These calculated values have been blurred a little, so none is exact.

The predicted ΔΦBn for the P-doped a-Ti0.62(Si,Ge)0.38/Si0.5Ge0.5 interface (sample 1, dopant on Si site 3 in layer 1, coordination 2 Ti + 1 Ge + 2 Si), using approximate r2SCAN (VASP, relaxed, k points: 4), is -0.1 eV.
Turning to silicon contacted by amorphous Ti0.50Si0.50 (sample 26) with B in place of Si at site 1 of plane 4 (4 neighboring Si atoms), the approximate r2SCAN (VASP, relaxed, k points: 4) ΔΦBn amounts to about 0.7 eV.
The ΔΦBn for silicon contacted by amorphous Ti0.33Si0.67 (sample 4) with As in place of Si at site 1 of plane 3 (4 neighboring Si atoms), according to approximate HSE06 with spin–orbit coupling, is about -0.89 eV.
The approximate r2SCAN (Ansatz, on VASP's structure) number for the ΔΦBn of germanium contacted by amorphous Ti0.50Ge0.50 (sample 2) with As in place of Ge at site 1 of plane 3 (4 neighboring Ge atoms) is about -0.31 eV.
The table lists the approximate HSE06 (VASP, unrelaxed) ΔΦBn for Al-doped a-Ti0.50(Si,Ge)0.50/Si0.5Ge0.5 contact sample 3 (dopant on Si site 1, plane 4, coordination: 1 Ge + 3 Si) as about 0.74 eV.
Next is the P_Si impurity at film site 19 in wide sample 5 of the Si/a-Ti0.50Si0.50 interface (local coordination 7 Ti + 2 Si), where approximate HSE06 (VASP, unrelaxed) puts the ΔΦBn at 0.02 eV.
Q: What is the approximate HSE06 (Ansatz, unrelaxed, k points: 2, spin orbit: False) ΔΦBn for silicon contacted by amorphous Ti0.33Si0.67 (sample 2) with In in place of Si at site 4 of plane 3 (4 neighboring Si atoms)? A: 0.7 eV.
The approximate r2SCAN (VASP, relaxed) prediction for the ΔΦBn of In-doped a-Ni0.50(Si,Ge)0.50/Si0.5Ge0.5 contact sample 1 (dopant on Si site 2, plane 2, coordination: 2 Ge + 2 Si) is 0.19 eV.
The short answer is that the approximate HSE06 with spin–orbit coupling ΔΦBn for As_Si on the film side of the a-Ti0.50(Si,Ge)0.50/Si0.5Ge0.5 contact (wide sample 4, site 22, neighbors: 7 Ti + 1 Ge + 1 Si) is about -0.1 eV.
The ΔΦBn that approximate HSE06 with spin–orbit coupling assigns to B for Si in plane 3 (site 1, with 4 Si as neighbours) at a contact of amorphous Ti0.50Si0.50 on Si, sample 11 is 0.27 eV.
As for silicon contacted by amorphous Zr0.50Si0.50 (sample 1) with As in place of Si at site 1 of plane 3 (4 neighboring Si atoms), the ΔΦBn with approximate r2SCAN (VASP, relaxed) comes out at about -0.47 eV.
For the ΔΦBn of P for Si in plane 2 (site 1, with 4 Si as neighbours) at a contact of amorphous Ti0.33Si0.67 on Si, sample 3, approximate HSE06 with spin–orbit coupling yields about -0.72 eV.
The approximate HSE06 with spin–orbit coupling prediction for the ΔΦBn of In in a void of the film (site 2, with 1 Mo and 7 Si as neighbours) at a contact of amorphous Mo0.33Si0.67 on Si, sample 3 is about -0.26 eV.
